monoclinic Br3 F2 H5 in #5
functional: ML-r2SCAN+rVV10
specific isochoric heat capacity cv at T = 298 K: 0.550 J/(g K)

orthorhombic Nb5 W1 in #65
functional: ML-r²SCAN
width of the energy range where the principal components of Re ε differ in sign: 0.000 eV